Estimated by a model fitted to DFT

Within ML-r2SCAN+rVV10, Pm-3n V3Sb(100) on Fm-3m NaF(100) (remark: this method failed a lab check: work of separation) is found to have a work of separation per unit area of 0.6 J m⁻². Within ML-r2SCAN+rVV10, Pt2B (10-10) [P63/mmc] with a Mo2C (101) [Pbcn] overlayer is found to have a work of separation per unit area of 4.1 J m⁻². Cmmm Ta5B6(010) on Immm Na2PtO2(010) was studied in ML-r2SCAN+rVV10 (remark: this method failed a lab check: work of separation), where its work of separation per unit area equals 2 J m⁻². Cs2ZrCl6 (110) [Fm-3m] with an InTe (110) [Fm-3m] overlayer was studied in ML-r2SCAN+rVV10 (remark: this method failed a lab check: work of separation), where its work of separation per unit area equals 0.2 J m⁻². Within ML-r2SCAN+rVV10, RbNdSe2 (10-11) [R-3m] with a FeNi3 (110) [Pm-3m] overlayer (remark: this method failed a lab check: work of separation) is found to have a work of separation per unit area of 1.3 J m⁻². Within ML-r2SCAN+rVV10, P42/mnm TiO2(101) on R3m Sb2TeSe2(0001) is found to have a work of separation per unit area of 0.3 J m⁻². ScSe (100) [Fm-3m] with a HfTe5 (010) [Cmcm] overlayer was studied in ML-r2SCAN+rVV10, where its work of separation per unit area equals 0.6 J m⁻². the Fe (110)–PtSi (011) (MnP structure) interface was studied in ML-r2SCAN+rVV10 (remark: this method has passed no lab check, and failed one on pairs that react), where its interface separation energy equals 3.4 J m⁻². Within ML-r2SCAN+rVV10, Cs2O (0001) [R-3m] with a CaSe (100) [Fm-3m] overlayer is found to have a work of separation per unit area of 0.2 J m⁻². SrSb2O6 (10-11) [P-31m] with a Cu (110) [Fm-3m] overlayer was studied in ML-r2SCAN+rVV10 (remark: this method failed a lab check: work of separation), where its work of separation per unit area equals 1.5 J m⁻². Within ML-r2SCAN+rVV10, P63/mmc V2AlC(0001) on Pm-3m LaPd3(111) is found to have a work of separation per unit area of 3.6 J m⁻². Within ML-r2SCAN+rVV10, Cu2MgSiSe4 (010) [Pmn21] with a TaIrTe4 (001) [Pmn21] overlayer (remark: this method failed a lab check: work of separation) is found to have a work of separation per unit area of 0.4 J m⁻². Im-3m Mo(100) on I-43d Bi4Si3O12(100) was studied in ML-r2SCAN+rVV10 (remark: this method failed a lab check: work of separation), where its work of separation per unit area equals 2.3 J m⁻². Within ML-r2SCAN+rVV10, YAg (111) [Pm-3m] with a TiRe (100) [Pm-3m] overlayer is found to have a work of separation per unit area of 3.7 J m⁻². P-3m1 CaCd2Sb2(0001) on P-3m1 Ac2O3(0001) was studied in ML-r2SCAN+rVV10, where its work of separation per unit area equals 0.8 J m⁻². InP (110) [F-43m] with a ScSi (010) [Cmcm] overlayer was studied in ML-r2SCAN+rVV10 (remark: this method failed a lab check: work of separation), where its work of separation per unit area equals 1.5 J m⁻².